| formula | space group | theory | hole effective mass [m0] |
|---|---|---|---|
| orthorhombic Zn4Hg8Se3S9 | P2_12_12_1 | ML-r2SCAN+rVV10 | 1.01 |
| monoclinic PbMnGe2S6 | C2/c | ML-r2SCAN | 1.75 |
| rhombohedral Ag3HS2 | R-3m | ML-r2SCAN | 0.93 |
| BaPdF6 | R-3 | ML-r2SCAN | 6.7 |
| cubic Cs2SeCl6 | Fm-3m | ML-r2SCAN+rVV10 | 2.72 |
| trigonal BaAlSnH | P3m1 | ML-r2SCAN+rVV10 | 0.36 |
| Al2VSe4 | R3 | ML-r2SCAN+rVV10 | 6.9 |
| monoclinic Na2MnSn2S6 | C2/m | ML-r2SCAN | 3.9 |
| orthorhombic Rb3Mg2NpF12 | P2_12_12 | ML-r2SCAN | 48 |
| monoclinic NdSmB4O9 | P2_1/c | ML-r2SCAN | 7.3 |
| triclinic NiMo2Br7F3 | P-1 | ML-r2SCAN+U | 4.1 |
| triclinic CuC10As4H4S4Cl2 | P-1 | ML-r2SCAN+rVV10 | 4.1 |